Surrogate-model predictions

1. P2₁3 RhSi(110)/Fm3̄m NaI(100): ML-estimated r2SCAN+rVV10 (remark: this method failed a lab check: work of separation) separation work 0.34 J/m²
2. Fd3̄m ScNi₂(111)/Pm3̄m Pd₃Sn(111): ML-estimated r2SCAN+rVV10 separation work 3.46 J/m²
3. R3̄m PdCoO₂(0001)/F4̄3m LiZnN(110): ML-estimated r2SCAN+rVV10 (remark: this method failed a lab check: work of separation) separation work 3.06 J/m²
4. P3̄m1 Ta₂C(011̄1)/Pm3̄m LaMg(110): ML-estimated r2SCAN+rVV10 separation work 2.57 J/m²